Approximate values from a learned model for possibly hypothetical materials (not simulated directly).

Mn2YO4 (P-1) was studied in ML-r²SCAN+U, where its electron DOS mass mde equals 3.3 m_0. Cs2PuI4Br2 (C2/m) was studied in ML-r²SCAN+rVV10, where its electron DOS mass mde equals 11.2 m_0. Within ML-DFT (r2SCAN), Zn2PSe (Cmmm) is found to have an electron DOS mass mde of 0.38 m_0. Within ML-DFT (r2SCAN), ZnIn2SnP4 (I-42m) is found to have an electron DOS mass mde of 0.095 m_0. Within ML-r²SCAN+U, RhInSiO6 (P42nm) is found to have an electron DOS mass mde of 8.3 m_0. NaCrP2O7 (P21) was studied in ML-r²SCAN+U, where its electron DOS mass mde equals 4.3 m_0. Within ML-r²SCAN+U, LaTe2O7 (P21/m) is found to have an electron DOS mass mde of 1.60 m_0. C8H16Au2N8Ni (C2/m) was studied in ML-r²SCAN+rVV10, where its electron DOS mass mde equals 1.31 m_0.